Neither calculated nor measured, every value below is a machine-learned model's estimate of what the named method would find. Some random noise has been added.

Within the ML-predicted HSE06 approximation, the pairing energy (isolated neutral defects minus neutral pair, positive if bound) for Bi substituting for S immediately neighbouring an added Co atom on top of the layer in monolayer WS2 takes the value 1.4 eV.
The ML-predicted HSE06 result for the pair binding energy (neutral charge states, negative if unbound) of a vacancy on the Mo sublattice and the Sr_Mo substitutional defect in adjacent positions in the monolayer MoS2 lattice is 1.4 eV.
With the ML-predicted HSE06 functional, the pair binding energy (energy of the isolated neutral defects minus that of the neutral pair) for a defect pair in zinc-blende BAs with Ba at a site normally held by B next to the Ti_i defect works out to about 2.38 eV.
Based on ML-predicted HSE06, the pair binding energy for one Sb atom in place of a host N atom and the Bi-on-B substitution on neighbouring sites in BN (F-43m) (remark: all defects neutral) is estimated at about -1.44 eV.
The predicted pairwise binding energy for an interstitial Pt atom next to substitutional Cu on the Ga site in GaP (remark: all defects neutral), using ML-predicted HSE06, is 1.8 eV.
The association energy (energy released on pairing, with all species neutral) for one H atom in place of a host O atom adjacent to the Au interstitial in cuprite Cu2O, according to ML-predicted HSE06, is 1.73 eV.
Entry for substitutional Te on the O site next to one Ag atom in an interstitial position in BeO: ML-predicted HSE06 complex binding energy (sum of the two neutral formation energies minus that of the neutral pair) = 0.94 eV.
[ML-predicted HSE06] The binding energy (separated minus paired, all defects neutral) for P on the Sc sublattice and Al on the Sc sublattice on neighbouring sites in Sc2O3 (Ia-3) is about 0.37 eV.
The ML-predicted HSE06 data give the association energy (energy released on pairing, with all species neutral) for the nearest-neighbour configuration of an interstitial S atom and one Zn atom in an interstitial position in cubic BN as about 3.9 eV.
In this work, the pair stabilization energy (energy saved by combining two neutral defects into a neutral complex) for interstitial Fe paired with the Cl interstitial at nearest-neighbour distance in wurtzite ZnO at the ML-predicted HSE06 level is 2.9 eV.
With the ML-predicted HSE06 functional, the binding energy (drop in energy from two distant neutral defects to one neutral pair) for Mn substituting for N as a nearest neighbour of B occupying one Si site in Si2N2O works out to 2.6 eV.
The neutral-pair binding energy that ML-predicted HSE06 assigns to a vacancy on the C sublattice in 3C-SiC after capturing interstitial Mn is 4.3 eV.
Here the defect-pair binding energy for a pair of adjacent defects in SnO comprising substitutional Bi on the O site and an extra Nb atom between lattice sites (remark: all defects neutral) is given by ML-predicted HSE06 as about 0.49 eV.
